# Machine-learning estimates for materials that may not exist (not first-principles results)

[ML-r²SCAN+rVV10 with HSE06 band edges] Pnma SrZnO2(001) on P21/m V2O5(001): VBO (film relative to the substrate) = 1.70 eV
[ML-r²SCAN with HSE06's shift] amorphous Ti87Al13 oxide (remark: a learned potential made the glass; this method failed a lab check): estimated Tauc band gap = 4.03 eV
[ML-r2SCAN meta-GGA] Ba3Ge9PtAu2 (#1): plasma energy ħω_p = 3.39 eV
[ML-r²SCAN and HSE06] V2O2Cl3 (#15): electronic contribution to the dielectric constant = 4.50
[ML-r2SCAN meta-GGA] GaRhPu (#189): shear modulus of elasticity = 38.1 GPa
[ML-r²SCAN+rVV10 with HSE06 band edges] single-layer GeSe in contact with Re(0001) (remark: this method failed a lab check): Schottky barrier height for electrons = 0.90 eV
[an ML model of the study of a defect (r²SCAN, against HSE06's band edges)] AlNdSrGeO6 (#84), interstitial Ru atom (remark: further charges may be stable): defect formation energy for a midgap Fermi level, minimized over the allowed atomic chemical potentials = 8.10 eV
[ML-r2SCAN meta-GGA] ZnRh4Ni5 (#12): ΔH_f = -0.04 eV atom⁻¹